However they are worded, all statements below give machine-learned estimates of the named method's results, not calculations or measurements. Some random noise has been added.

The ML-estimated HSE06 data give the binding energy (separated minus paired, all defects neutral) for a single F adatom next to the Bi-on-W substitution in monolayer WS2 as 1.46 eV.
Turning to α-Al2O3 containing one Bi atom in place of a host O atom and As on the O sublattice as nearest neighbours, the ML-estimated HSE06 binding energy (energy released when two neutral defects form a neutral pair) amounts to about 2.3 eV.
We consider the 1NN complex of a single Sn atom replacing Ge with the Ni interstitial in Ge (Fd-3m), for which the ML-estimated HSE06 pair dissociation energy (energy needed to split the neutral pair into isolated neutral defects) is 0.42 eV.
The ML-estimated r2SCAN+rVV10 work of separation (relaxed separated slabs minus the joined interface, per unit area, with the impurity on its preferred side) for Sb(0001) on W2B(101) (CuAl2 structure) with 13.8 F atoms per square nanometre trapped beneath the film (remark: this method has passed no lab check, and failed one on pairs that react) is 0.47 J/m².
For a system consisting of the Cr interstitial next to substitutional Sb on the In site in InGaAs2 (P-4m2), the ML-estimated HSE06 binding energy (neutral pair relative to its separate neutral parts, positive if bound) is 0.50 eV.
The ML-estimated HSE06 functional places the binding energy (drop in energy from two distant neutral defects to one neutral pair) for Mo at an interstitial site and a vacancy on the F sublattice on neighbouring sites in CaF2 (Fm-3m) at about 0.71 eV.
Based on ML-estimated HSE06, the pair dissociation energy (energy needed to split the neutral pair into isolated neutral defects) for a complex of Br substituting for Ge and a single Al interstitial at nearest-neighbour separation in SiGe is estimated at 3.2 eV.
Using ML-estimated HSE06, we find that the stepwise interstitial binding energy for a single N interstitial attached to the P2V cluster in germanium (remark: all defects neutral) is 2.45 eV.
When the defect in silicon made by adding the Ni interstitial to a vacancy decorated with four P on adjacent substitutional sites is treated with ML-estimated HSE06, the sequential binding energy (energy with which the preformed neutral cluster holds one further neutral interstitial) is 2.72 eV.
The ML-estimated r2SCAN relaxed work of separation (impurity left on the energetically preferred surface) for CoSi2(110) (fluorite structure) coated with Sn(100), with C at a dose of 2.5e14 cm^-2 at the boundary (remark: not checked against measurements) is 1.6 J/m2.
The ML-estimated r2SCAN data give the bulk-to-interface segregation energy for Sn substituting for Si at an interface site in the HfNi2Si2/Si(001) stack (remark: an idealized interface) as about -0.4 eV.
When one Se atom in place of a host Si atom placed at the ZrGe2-on-SiGe(110) interface (remark: an idealized interface) is treated with ML-estimated r2SCAN, the segregation energy (negative when the best interface site is more stable than a site inside the semiconductor) is -2.27 eV.
Q: What is the ML-estimated r2SCAN segregation energy (negative when the best interface site is more stable than a site inside the semiconductor) for one Au atom in an interstitial position sitting between the Er film and the SiGe(001) surface (remark: an idealized interface)? A: -3.61 eV.
The short answer is that the ML-estimated r2SCAN interfacial segregation energy for the LaPb3/Ge(001) heterointerface hosting the Cl interstitial (remark: an idealized interface) is -4.3 eV.
ML-estimated HSE06 puts the neutral binding energy (referenced to the two isolated neutral defects, positive if pairing is favoured) for a defect pair in germanium with a single Cl interstitial next to the Zn-on-Ge substitution at about 1.0 eV.
For a complex of Si occupying one O site and one Mg atom in place of a host Ga atom at nearest-neighbour separation in crystalline InGaZnO4, with Ga and Zn ordered in rows, the pair binding energy (neutral charge states, negative if unbound) expected from ML-estimated HSE06 is 2.7 eV.
Density functional theory with ML-estimated HSE06 puts the pair binding energy (energy of the isolated neutral defects minus that of the neutral pair) for the nearest-neighbour pair of a single P atom replacing B and a single Sc interstitial in BN (P63/mmc) at about 2.8 eV.
ML-estimated HSE06 pair binding strength (energy by which the neutral pair lies below its separate neutral constituents) for germanium containing an interstitial Hf atom and Zr on a host lattice site as nearest neighbours: about 2.1 eV.
